Approximate values from a learned model for materials that may not exist

Crystal & Symmetry & Theory & Predicted direct gap E$_{g}$^dir [eV] \\
\hline
RbTlSeO4 & Cmcm & ML-DFT (r2SCAN) & 3.9 \\
Tl2PaCl4Br2 & C2/m & ML-r2SCAN+rVV10 & 1.1 \\
hexagonal Y$_{3}$BeCrS$_{7}$ & P6$_{3}$, hexagonal & ML-r2SCANh & 2.2 \\
triclinic VSb$_{3}$(PO$_{4}$)$_{6}$ & P1, triclinic & ML-r2SCAN+U & 1.4 \\
monoclinic KCa$_{2}$O$_{4}$ & P2$_{1}$/m, monoclinic & ML-r2SCAN+U & 1.5 \\
LaMnTeO6 & P-31c & ML-hybrid DFT (HSE06) & 2.9 \\
cubic Ag$_{6}$CdCl$_{8}$ & Fm$\bar{3}$m, cubic & ML-hybrid DFT (HSE06) & 3.0 \\
trigonal K$_{3}$BaCoZr$_{4}$O$_{12}$ & P3m1, trigonal & ML-r2SCAN+rVV10 & 1.5 \\
orthorhombic Ti$_{9}$ZnHg$_{3}$S$_{18}$O & I222, orthorhombic & ML-HSEsol & 0.8 \\
monoclinic RbLiO & P2$_{1}$/c, monoclinic & ML-hybrid DFT (HSE06) & 3.9 \\
orthorhombic Mg$_{4}$BeZn$_{7}$Te$_{12}$ & Pna2$_{1}$, orthorhombic & ML-r2SCAN+rVV10 & 2.3 \\
tetragonal CoGeSbO$_{6}$ & P4$_{2}$nm, tetragonal & ML-r2SCAN+U & 1.7 \\
monoclinic Cu$_{2}$Co$_{3}$O$_{5}$ & C2/m, monoclinic & ML-r2SCAN+U & 1.4 \\
Ca6YSc3P8 & Pc & ML-DFT (r2SCAN) & 1.0 \\
trigonal ScTiSbO$_{6}$ & P$\bar{3}$1c, trigonal & ML-DFT (r2SCAN) & 3.3 \\
rhombohedral Rb$_{2}$CaU$_{3}$Se$_{8}$ & R3m, rhombohedral & ML-r2SCAN+rVV10 & 0.6 \\
triclinic K$_{9}$Li$_{3}$Zr$_{11}$Mn$_{2}$S$_{30}$ & P$\bar{1}$, triclinic & ML-DFT (r2SCAN) & 1.2 \\
orthorhombic Sr$_{6}$SnTeS$_{8}$ & Pccm, orthorhombic & ML-hybrid DFT (HSE06) & 1.9 \\
monoclinic ZrO(SeO$_{4}$) & C2/c, monoclinic & ML-DFT (r2SCAN) & 3.5 \\
NiCr3(SO4)6 & R3 & ML-r2SCAN+U & 0.2 \\
monoclinic Rh$_{2}$Al$_{8}$O$_{15}$ & P2$_{1}$, monoclinic & ML-DFT (r2SCAN) & 2.2 \\
monoclinic ZrPtO$_{4}$ & P2$_{1}$/c, monoclinic & ML-DFT (r2SCAN) & 1.2 \\
SnIF & Pnma & ML-hybrid DFT (HSE06) & 3.1 \\
rhombohedral CoTi(PO$_{4}$)$_{2}$ & R3, rhombohedral & ML-hybrid DFT (HSE06) & 3.4 \\
C7H13BCl3NTi & P21 & ML-r2SCAN+rVV10 & 2.0 \\
Eu3Si3RuO13 & P1 & ML-hybrid DFT (HSE06) & 2.1 \\
trigonal Ni$_{11}$O$_{10}$ & P$\bar{3}$m1, trigonal & ML-DFT (r2SCAN) & 1.0 \\
Rb3Sc3SnSe8 & R-3m & ML-r2SCAN+rVV10 & 0.5 \\
Ti7V8SiO28 & P1 & ML-r2SCAN+U+rVV10 & 1.0 \\
KMoTe2 & P-1 & ML-hybrid DFT (HSE06) & 1.3 \\
BeFe2(AsO4)2(OH)2 & P21/c & ML-hybrid DFT (HSE06) & 4.0 \\
trigonal Al(NH$_{3}$)PO$_{4}$ & P3, trigonal & ML-hybrid DFT (HSE06) & 7.5 \\